Estimated by a model fitted to DFT

- rutile-structured germanium dioxide (100)/ruthenium(0001) interface: ML-predicted r²SCAN+rVV10 (remark: this method failed a lab check: a work of adhesion's change between two substrates) interfacial work of separation 1.53 J/m²
- beryllium aluminate (100)/chromium(110) interface: ML-predicted r²SCAN+rVV10 (remark: this method failed a lab check: a work of adhesion's change between two substrates) interfacial work of separation 1.78 J/m²
- Pt(001) on HfN(110) (rock salt structure): ML-predicted r²SCAN+rVV10 (remark: this method has passed no lab check, and failed one on pairs that react) interfacial work of separation 4.55 J/m²
- rhombohedral SrCeN2(10-14) grown on orthorhombic perovskite sodium magnesium fluoride (101): ML-predicted r²SCAN+rVV10 interfacial work of separation 1.89 J/m²
- hexagonal magnesium diboride (10-11) grown on face-centered cubic platinum(111): ML-predicted r²SCAN+rVV10 interfacial work of separation 3.9 J/m²
- 1T-PtTe2(0001) grown on monoclinic Nb2Se3(10-1): ML-predicted r²SCAN+rVV10 interfacial work of separation 0.39 J/m²
- cubic V3Sb(111) grown on hexagonal yttrium fluorosulfide (0001): ML-predicted r²SCAN+rVV10 (remark: this method failed a lab check: work of separation) interfacial work of separation 1.67 J/m²
- body-centered cubic molybdenum(100) grown on face-centered cubic aluminum(111): ML-predicted r²SCAN+rVV10 interfacial work of separation 4.45 J/m²
- P-6m2 MoP(10-10) on Pm-3m ThRh3(100): ML-predicted r²SCAN+rVV10 interfacial work of separation 4.68 J/m²
- Pm-3m YMg(110) on P63/mcm Y5Si3(10-10): ML-predicted r²SCAN+rVV10 interfacial work of separation 2.11 J/m²
- tetragonal pentatantalum trisilicide (110) grown on chalcopyrite-type CuPN2(110): ML-predicted r²SCAN+rVV10 (remark: this method failed a lab check: work of separation) interfacial work of separation 3.39 J/m²
- I41/amd Sn(100) on Ia-3 Y2O3(110): ML-predicted r²SCAN+rVV10 (remark: this method failed a lab check: work of separation) interfacial work of separation 0.82 J/m²
- fluorite-type PtIn2(111) grown on monoclinic manganese phosphorus trisulfide (001): ML-predicted r²SCAN+rVV10 (remark: this method failed a lab check: work of separation) interfacial work of separation 0.39 J/m²
- cubic ruthenium aluminide (100) grown on inverse perovskite Ti3InN(100): ML-predicted r²SCAN+rVV10 interfacial work of separation 7.18 J/m²
- face-centered cubic platinum(111) grown on face-centered cubic aluminum(110): ML-predicted r²SCAN+rVV10 interfacial work of separation 4.59 J/m²
- α-V3S(110) grown on rutile-type iridium oxide (110): ML-predicted r²SCAN+rVV10 interfacial work of separation 4.11 J/m²